ML-r²SCAN+U gives monoclinic Na2Ni3P2O10H2 (C2/m) a stiffness matrix element C44 of 42.9 GPa. ML-r2SCAN gives CPd5Zn4 (P4/mmm) a stiffness matrix element C44 of 81.1 GPa. ML-r2SCAN predicts that orthorhombic Cu4YCa2Ge4 (Immm) has a stiffness matrix element C44 of 52.3 GPa. ML-r2SCAN gives tetragonal LaCuTeBi2 (I-4m2) a stiffness matrix element C44 of 11.3 GPa. ML-r2SCAN predicts that tetragonal In2Ga3Nb (P4/mmm) has a stiffness matrix element C44 of 28.4 GPa. ML-r2SCAN gives wurtzite-derived MoZn3N4 a stiffness matrix element C44 of 59.2 GPa. ML-r²SCAN+U gives Ca2Mn(BO3)2 (C2/m) a stiffness matrix element C44 of 32.9 GPa. ML-r²SCAN+rVV10 predicts that In3Sb2Te (P-3m1) has a stiffness matrix element C44 of 32.1 GPa. ML-r2SCAN gives cubic Zr3SiC4 (Pm-3m) a stiffness matrix element C44 of 150.5 GPa. ML-r2SCAN predicts that rhombohedral GaRh2NiSc4 (R-3m) has a stiffness matrix element C44 of 43.3 GPa. ML-r2SCAN gives orthorhombic Rh5Tc5CuO (Imm2) a stiffness matrix element C44 of 121.9 GPa. ML-r2SCAN gives cubic AlNbPt2 (Fm-3m) a stiffness matrix element C44 of 66.3 GPa. ML-r2SCAN predicts that orthorhombic GaCuSeS (I212121) has a stiffness matrix element C44 of 48.7 GPa. ML-r2SCAN predicts that monoclinic BiCo2Te3 (Pm) has a stiffness matrix element C44 of 44.5 GPa. ML-r²SCAN+rVV10 predicts that BiNi2Te3 (P-3m1) has a stiffness matrix element C44 of 23.5 GPa. ML-r2SCAN predicts that hexagonal TaLuSi (P-6m2) has a stiffness matrix element C44 of 88.2 GPa. ML-r²SCAN+rVV10 predicts that monoclinic CrMnSe4 (P2/m) has a stiffness matrix element C44 of 19.9 GPa. ML-r²SCAN+rVV10 gives Zn3Ca2Bi3 (P63/mcm) a stiffness matrix element C44 of 19.3 GPa. ML-r2SCAN predicts that orthorhombic Sb8Te21Pd16Se3 (Pmm2) has a stiffness matrix element C44 of 22.8 GPa. ML-r²SCAN+U predicts that tetragonal Mo6NbPaO20 (P43212) has a stiffness matrix element C44 of 44.6 GPa. ML-r2SCAN predicts that tetragonal Ba4As3Sb (P4/mmm) has a stiffness matrix element C44 of 10.9 GPa. ML-r2SCAN predicts that Cu2Zn (I4/mmm) has a stiffness matrix element C44 of 87.6 GPa. ML-r2SCAN gives tetragonal Sc4InTi5 (P4/mmm) a stiffness matrix element C44 of 67.3 GPa. ML-r2SCAN gives Sc3MnGaFe3N8 (P4/nmm) a stiffness matrix element C44 of 102.4 GPa. ML-r²SCAN+U gives rhombohedral RuCo2P2O8 (R-3) a stiffness matrix element C44 of 58.1 GPa. ML-r2SCAN predicts that tetragonal Zn4Pt3Mn2 (I4/m) has a stiffness matrix element C44 of 81.4 GPa. ML-r2SCAN predicts that Na3MgZnSbO6 (C2/m) has a stiffness matrix element C44 of 57.5 GPa. ML-r²SCAN+rVV10 gives triclinic CeNaP2S6 (P-1) a stiffness matrix element C44 of 15.5 GPa. ML-r2SCAN predicts that monoclinic AlZn3CuSiTc3 (Cm) has a stiffness matrix element C44 of 96.0 GPa. ML-r²SCAN+U predicts that TiCoGe2Pb2F14 (P21/c) has a stiffness matrix element C44 of 21.4 GPa. ML-r2SCAN predicts that hexagonal Ta3NbS6 (P6322) has a stiffness matrix element C44 of 81.9 GPa. ML-r2SCAN gives orthorhombic AgSiS2 (Pmn21) a stiffness matrix element C44 of 14.3 GPa.